Surrogate-model predictions

ML-hybrid DFT (HSE06) gives B on Si's site next to Sn on Si's site in HfSiO4 (I41/amd) a pair binding energy (isolated defects minus complex) for (B_Si–Sn_Si)× formed from B_Si× + Sn_Si× of 0.32 eV. ML-hybrid DFT (HSE06) gives an oxygen substitutional adjacent to an interstitial nitrogen atom in Si-I (remark: shallow levels aren't counted) a donor level (+/0) above E_v of 0.67 eV. surrogate hybrid DFT (HSE06) predicts that a substitutional gallium impurity at the hafnium site adjacent to a substitutional sodium impurity at the hafnium site in ordered Hf₀.₅Zr₀.₅O₂ (Pc) (ordered alloy structure) has a pair binding energy (isolated defects minus complex) for Fermi level at the host's own trapped hole's level of 0.53 eV. ML-hybrid DFT (HSE06) gives a substitutional beryllium impurity at the indium site adjacent to a substitutional hafnium impurity at the indium site in Ga1 In1 O4 Zn1 (P2/m) (ordered alloy structure) a pair binding energy (isolated defects minus complex) for neutral defects of 2.69 eV. surrogate hybrid DFT (HSE06) predicts that a substitutional lithium impurity at the gallium site adjacent to a substitutional sulfur impurity at the arsenic site in zinc-blende GaAs has a pair binding energy (isolated defects minus complex) for neutral defects of 2.21 eV. ML-predicted hybrid DFT (HSE06) predicts that C on Si's site next to interstitial K in β-Si3N4 (P63/m) has a pair binding energy (isolated defects minus complex) for (C_Si–Kᵢ)•• formed from C_Si• + Kᵢ• of 0.33 eV. surrogate hybrid DFT (HSE06) gives a substitutional tin impurity at the aluminum site adjacent to an interstitial hydrogen atom in alpha-Al₂O₃ a pair binding energy (isolated defects minus complex) for n-type limit, E_F = E_c of 0.3 eV. ML-estimated hybrid DFT (HSE06) gives a substitutional lithium impurity at the germanium site adjacent to an interstitial fluorine atom in quartz-type GeO₂ (remark: shallow levels aren't counted) a triple acceptor level (2-/3-) above E_v of 4.03 eV. surrogate hybrid DFT (HSE06) gives Mo on B's site next to interstitial Li in BN (F-43m) a pair binding energy (isolated defects minus complex) for neutral defects of 2.9 eV. ML-estimated DFT (r2SCAN) predicts that palladium hopping between interstitial positions in bulk 2H-WSe₂ (P6₃/mmc) (neutral charge state) has a migration barrier of 1.07 eV. ML-predicted hybrid DFT (HSE06) gives a substitutional carbon impurity at the oxygen site adjacent to an interstitial copper atom in o-HfO₂ (Pca2₁) (remark: shallow levels aren't counted) a transition level (-/3-) below E_c of 0.67 eV. surrogate hybrid DFT (HSE06) predicts that a gold substitutional adjacent to a beryllium substitutional in cubic diamond (C) (remark: shallow levels aren't counted) has a double acceptor level (-/2-) above E_v of 3.49 eV.